Wherever a method is named below, the value is a machine-learned estimate of what it would give, not a calculation or measurement. Some random noise has been added.

When AlF3(10-10) (rhombohedral trifluoride type) covered first with fluorine impurities at 1.3e15 cm⁻² and then with Cu3Au(111) (remark: this method failed a lab check: a work of adhesion's change between two substrates) is treated with ML-predicted r²SCAN+rVV10, the relaxed work of separation (impurity left on the energetically preferred surface) is 0.31 J m-2.
With exchange and correlation described by ML-predicted DFT-r2SCAN, the work of separation after relaxation for O-terminated PdCoO2(0001) (delafossite type) coated with Fe(110), with 2.9 atoms of hydrogen per square nanometre at the boundary (remark: not checked against measurements) is 3.0 J m-2.
Entry for a film of Bi(0001) on AlN(10-10) (wurtzite type) with 1/2 ML of nitrogen at the interface (remark: this method failed its lab check): ML-predicted r²SCAN+rVV10 interfacial work of separation (both surfaces relaxed, impurity retained by the one that binds it more strongly) = about 0.9 J m-2.
The ML-predicted DFT-r2SCAN functional places the relaxed separation work for the Cr(110)/YOF(0001) (rhombohedral oxyfluoride type) junction incorporating 6.0e14 atoms/cm² of sulfur (remark: not checked against measurements) at 0.1 J m-2.
Q: What is the ML-predicted DFT-r2SCAN relaxed interfacial work of separation for a film of Sr(111) on Ta-terminated Ta2N(10-11) (ε-Fe2N type) with 11.3 atoms of silicon per square nanometre at the interface (remark: not checked against measurements)? A: 2.0 J m-2.
The predicted work of separation (relaxed, with the impurity staying on whichever surface gives the lower energy) for TiN(001) in contact with NaCl(001) (rock salt type) across an interface containing 6.5 atoms of fluorine per square nanometre (remark: this method failed a lab check: a work of adhesion's change between two substrates), using ML-predicted r²SCAN+rVV10, is 0.46 J m-2.
As for Ta-terminated Ta2AlC(0001) (211 MAX type) covered first with 1.0e15 atoms/cm² of chlorine and then with Ag(001) (remark: not checked against measurements), the relaxed work of separation (impurity left on the energetically preferred surface) with ML-predicted DFT-r2SCAN comes out at about 0.11 J m-2.
According to ML-predicted DFT-r2SCAN, the work of separation (relaxed, with the impurity staying on whichever surface gives the lower energy) for the Sr(111)/C-terminated WC(0001) (tungsten carbide type) boundary decorated with hydrogen impurities at 2.6e14 cm⁻² (remark: not checked against measurements) equals 3.4 J m-2.
The relaxed interfacial work of separation obtained with ML-predicted DFT-r2SCAN for Ni(111)/ZrO2(100) (polar orthorhombic hafnia structure) with boron at an areal density of 6.5 nm^-2 between film and substrate (remark: not checked against measurements) is 1.6 J m-2.
For Ag(111) on VN(001) (rock salt type) with silicon impurities at 4.8e14 cm⁻² between them (remark: this method has passed no lab check, and failed one on pairs that react), the relaxed separation work at the ML-predicted r²SCAN+rVV10 level of theory is about 1.2 J m-2.
Density functional theory with ML-predicted DFT-r2SCAN puts the interfacial work of separation (both surfaces relaxed, impurity retained by the one that binds it more strongly) for the Ir(111)/ZrO2(-111) (baddeleyite structure) boundary decorated with a sheet density of 4.5e14 carbon atoms per cm² (remark: not checked against measurements) at 0.7 J m-2.
The short answer is that the ML-predicted DFT-r2SCAN relaxed film-substrate work of separation for the CuAu(101)/Li3PO4(110) (lithiophosphate type) junction incorporating 6.5e14 chlorine atoms per square centimetre (remark: not checked against measurements) is 0.2 J m-2.
Density functional theory with ML-predicted r²SCAN+rVV10 puts the work of separation after relaxation for the Sn(100)/LiNbO3(11-20) (lithium niobate type) junction incorporating boron at 0.83 monolayer coverage (remark: this method failed a lab check: a work of adhesion's change between two substrates) at 0.6 J m-2.
The predicted relaxed work of separation (cost per unit area of detaching the film, with the impurity on the more favourable face) for YB6(111) (calcium hexaboride type) coated with Ag(111), with 9.2 hydrogen atoms per square nanometre at the boundary (remark: this method has passed no lab check, and failed one on pairs that react), using ML-predicted r²SCAN+rVV10, is 0.8 J m-2.
Evaluating the relaxed separation energy per unit area for TaN(10-11) (ε-TaN structure) coated with Os(0001), with nitrogen at a coverage of 1/2 ML at the boundary (remark: this method has passed no lab check, and failed one on pairs that react) with ML-predicted r²SCAN+rVV10 gives about 2.7 J m-2.
Applied to the Tl(0001)-on-Li2SiO3(100) (lithium metasilicate type) interface carrying phosphorus impurities at 1.3e15 cm⁻² (remark: not checked against measurements), ML-predicted DFT-r2SCAN gives the relaxed work of separation (cost per unit area of detaching the film, with the impurity on the more favourable face) as 0.0 J m-2.
Next is the Mg(0001)/MgO(001) (rock salt type) interface with 9.3 atoms/nm² of oxygen (remark: this method failed a lab check: a work of adhesion's change between two substrates), where ML-predicted r²SCAN+rVV10 puts the work of adhesion (energy per area to part the interface into relaxed surfaces, leaving the impurity where the energy is lower) at 1.9 J m-2.
The ML-predicted DFT-r2SCAN relaxed work of separation (impurity left on the energetically preferred surface) for Rh(001) in contact with CaTiO3(100) (orthorhombic perovskite type) across an interface containing hydrogen at an areal density of 12.3 nm^-2 (remark: not checked against measurements) is about 0.30 J m-2.
